A fitted model's guesses for possibly hypothetical materials

ML-r2SCAN+rVV10 with HSE06 band edges predicts that Au(111) on LaInO3(010) (orthorhombic perovskite structure) has an n-type barrier height of 2.6 eV.